Surrogate-model predictions

CoGe(100) (C2/m)/AgYTe₂(001) (P4̄2₁m) stack | ML-r2SCAN+rVV10 (remark: this method failed a lab check: work of separation) | separation work 0.99 J m⁻²
Cmcm Hf3AlN(001) on Im-3m V(110) | ML-r2SCAN+rVV10 | separation work 4.01 J m⁻²
Cr₃C₂(001) (Pnma)/Gd₂BiO₂(001) (I4/mmm) stack | ML-r2SCAN+rVV10 | separation work 3.14 J m⁻²
NdB₆(111) (Pm3̄m)/TaGe₂(0001) (P6₂22) stack | ML-r2SCAN+rVV10 | separation work 2.29 J m⁻²